ML-r2SCAN+U predicts that trigonal radium difluoride (RaF2) (No. 152) (remark: without LO-TO splitting) has a highest zone-center phonon frequency of 294 cm-1.

ML-DFT (r2SCAN) gives Cs3Er2Mo4Cl3O15 (Pc) (remark: without LO-TO splitting) a highest zone-center phonon frequency of 970 cm-1.

ML-hybrid DFT (HSE06) predicts that rhombohedral ZrSnSe3 (No. 148) (remark: without LO-TO splitting) has a highest zone-center phonon frequency of 227 cm-1.

ML-r2SCAN+rVV10 predicts that monoclinic BaCaFeF7 (No. 14) (remark: without LO-TO splitting) has a highest zone-center phonon frequency of 562 cm-1.

ML-DFT (r2SCAN) predicts that alpha-dineodymium trisulfide (remark: without LO-TO splitting) has a highest zone-center phonon frequency of 324 cm-1.

ML-r2SCAN+U predicts that monoclinic Mg6CoNi2RhSe4O8 (No. 12) (remark: without LO-TO splitting) has a highest zone-center phonon frequency of 596 cm-1.

ML-DFT (r2SCAN) predicts that monoclinic BiCuSe2 (No. 12) (remark: without LO-TO splitting) has a highest zone-center phonon frequency of 202 cm-1.

ML-DFT (r2SCAN) predicts that kuznetsovite (Hg3(AsO4)Cl) (remark: without LO-TO splitting) has a highest zone-center phonon frequency of 802 cm-1.

ML-r2SCAN+U predicts that triclinic Hf3Nb4RuN4O12 (No. 2) (remark: without LO-TO splitting) has a highest zone-center phonon frequency of 856 cm-1.

ML-DFT (r2SCAN) predicts that Ba3BiRhSe6 (R-3c) (remark: without LO-TO splitting) has a highest zone-center phonon frequency of 201 cm-1.

ML-DFT (r2SCAN) gives tetragonal Ba2LuHfHO5 (No. 123) (remark: without LO-TO splitting) a highest zone-center phonon frequency of 1146 cm-1.

ML-DFT (r2SCAN) gives Sr2H3Br4Cl (C2/m) (remark: without LO-TO splitting) a highest zone-center phonon frequency of 2404 cm-1.

ML-r2SCAN+rVV10 gives trigonal W2MoS6 (No. 156) (remark: without LO-TO splitting) a highest zone-center phonon frequency of 470 cm-1.

ML-PBEsol+U gives triclinic Tl4Cd3CuP4O14F4 (No. 1) (remark: without LO-TO splitting) a highest zone-center phonon frequency of 1150 cm-1.

ML-DFT (r2SCAN) gives orthorhombic Li2Ga2GeS6 (No. 43) (remark: without LO-TO splitting) a highest zone-center phonon frequency of 424 cm-1.

ML-r2SCAN+rVV10 predicts that orthorhombic CH3RbN2O (No. 19) (remark: without LO-TO splitting) has a highest zone-center phonon frequency of 3527 cm-1.